Output of a DFT surrogate for real and hypothetical materials (not first-principles results).

Calculations on a ScY gate electrode on a-ZrO2 with ML-DFT-r2SCAN (remark: a learned potential made the glass) yield an unrelaxed work of adhesion of 5.0 J/m².
Calculations on TiCrGa3MoO10 (Pm) with ML-DFT-r2SCAN yield a G of 90 GPa.
Calculations on Zr3Ge(100)/CaCN2(01-12) with ML-r2SCAN+rVV10 (remark: this method failed a lab check) yield a work of separation (WoS) of 1.2 J/m².
Calculations on Cu2TeS (I-42d) with ML-DFT-r2SCAN yield an ωp of 4.6 eV.
With ML-DFT-r2SCAN, we obtain for Li6H12IrPt (P-1) (T/K = 300) a kL (no isotope scattering) of 1.9 W/(m K).
Calculations on a HgAl4O7(100) slab (C2/c) with ML-DFT-r2SCAN yield a VBM depth below vacuum of 6.8 eV.
With ML-DFT-r2SCAN, we obtain for Ca8Zn2SiP8 (Cmc2_1) (T/K = 300) a kL (no isotope scattering) of 2.3 W/(m K).
Calculations on a RhZn gate electrode on a-SiO2 with ML-DFT-r2SCAN (remark: a learned potential made the glass) yield an unrelaxed work of adhesion of 0.4 J/m².
Calculations on Ca5Ti4O13 (Cmc2_1) with ML-r2SCAN+U yield a ΔEf of -3.4 eV/atom.
Calculations on MnH2I2 (C2/m) with ML-r2SCAN+U+rVV10 (remark: without LO-TO splitting) yield a highest optical phonon frequency at Γ of 1954 cm^-1.
Calculations on Cd6Hg9Cl10 (C2) with ML-DFT-r2SCAN yield an electron band mass of 0.5 mₑ.
Calculations on BaSrCa2V (P4/mmm) with ML-DFT-r2SCAN yield an ωp of 2.0 eV.
Calculations on a ScTaTeO6(110) slab (Cmc2_1) (from the bulk band edges) with ML-DFT-r2SCAN yield a VBM depth below vacuum of 6.8 eV.
With ML-r2SCAN with HSE06 band edges, we obtain for Ni4B3 on c-BN(001) (remark: this method failed a lab check) an n-type Schottky barrier of 3.1 eV.
Calculations on amorphous (SiO2)0.609(SrO)0.304(Ta2O5)0.087 with ML-DFT-r2SCAN (remark: a learned potential made the glass) yield an energy of formation of -3.1 eV/atom.
With ML-DFT-r2SCAN, we obtain for LiSm(BH4)4 (Ccc2) a hole eff. mass of 3.0 mₑ.